This document contains no calculations or measurements, only machine-learned estimates of what each named method would give. Some random noise has been added.

The entry for the 1NN complex of one Ru atom in place of a host Si atom with Bi at a site normally held by Ge in SiGe, ordered as zinc blende (the real alloy is random) records the estimated HSE06 neutral-pair binding energy (positive when the pair is more stable than its separate neutral parts) as 1.2 eV.
Our estimated HSE06 estimate of the defect binding energy (pair and separate parts all uncharged, positive means bound) for the Zr_W substitutional defect directly beside an adsorbed F atom in monolayer WS2 is 1.30 eV.
The table lists the estimated HSE06 binding energy (drop in energy from two distant neutral defects to one neutral pair) for Mo at a site normally held by Zn directly beside Ta on the Zn sublattice in wurtzite ZnO as 0.4 eV.
Within estimated r2SCAN, the work of separation after relaxation for C49-type TiSi2(111) coated with Al3Sc(111), with 2.9 atoms/nm² of C at the boundary (remark: not checked against measurements) comes to 2.2 J/m².
In this work, the interstitial trapping energy (energy before capture minus energy after, neutral charge states throughout) for the complex formed when one Na atom in an interstitial position joins the dopant-decorated vacancy SeV in germanium at the estimated HSE06 level is 1.7 eV.
Going by estimated HSE06, the neutral complex binding energy for substitutional Ag on the Ge site paired with the Al interstitial at nearest-neighbour distance in SiGe, ordered as zinc blende (the real alloy is random) should be 2.8 eV.
With exchange and correlation described by estimated r2SCAN+rVV10, the interfacial work of separation for the Ag(111)/SiO2(111) (α-cristobalite structure) stack with B at an areal density of 2.9 nm^-2 between the layers (remark: this method failed a lab check: a work of adhesion's change between two substrates) is about 0.69 J/m2.
Estimated r2SCAN solute segregation energy (energy with the dopant at its preferred interface site less that with it in the semiconductor) for WNi4 on Si(111) with Mo at an interstitial site at the interface (remark: an idealized interface): about -2.2 eV.
When the TiN(001)/sinoite-type Si2N2O(110) interface with a sheet density of 2.4e14 O atoms per cm² (remark: not checked against measurements) is treated with estimated r2SCAN, the work of adhesion (energy per area to part the interface into relaxed surfaces, leaving the impurity where the energy is lower) is 1.2 J/m2.
Evaluating the relaxed work of adhesion for the Mg(0001)/Ti2N(111) (anti-rutile structure) junction incorporating 1.2e15 Mn atoms per square centimetre (remark: this method has passed no lab check, and failed one on pairs that react) with estimated r2SCAN+rVV10 gives 2.7 J/m².
In estimated HSE06, the stepwise interstitial binding energy associated with the Bi2V complex in Si with interstitial Pt attached (remark: all defects neutral) is 2.58 eV.
Turning to the Ga-on-Ge substitution at the Ge(110) face beneath a layer of ZrPt3 (relaxed from COD 1522858) (remark: an idealized interface), the estimated r2SCAN bulk-to-interface segregation energy amounts to -0.77 eV.
The estimated r2SCAN+rVV10 value of the work of separation for W2C(111) (ζ-Fe2N structure) covered first with H at an areal density of 6.1 nm^-2 and then with Mo(110) (remark: this method has passed no lab check, and failed one on pairs that react) is about 3.53 J/m².
The estimated r2SCAN value of the relaxed work of adhesion for Cu(111)/B-ended TaB2(0001) (aluminium diboride structure) with B at a dose of 6.7e14 cm^-2 between film and substrate (remark: not checked against measurements) is 2.1 J/m2.
This section concerns the Ru(0001)/baryte-type BaSO4(100) interface after the addition of 7.8e14 atoms/cm² of B (remark: not checked against measurements), whose interfacial work of separation (both surfaces relaxed, impurity retained by the one that binds it more strongly) in estimated r2SCAN is about 0.6 J/m2.
The estimated r2SCAN prediction for the minimum segregation energy (interface minus semiconductor interior, at the most favourable site) of Al on the Si sublattice at the Si(001) face beneath a layer of TiPdGe (remark: an idealized interface) is -1.28 eV.
Estimated r2SCAN energy of segregation (dopant at the optimal interface site minus dopant in the semiconductor) for an interface between amorphous Al0.9Mg0.1O1.45 and SiGe(001) containing Mg substituting for Si (remark: an idealized interface; a learned potential made the glass): -1.02 eV.
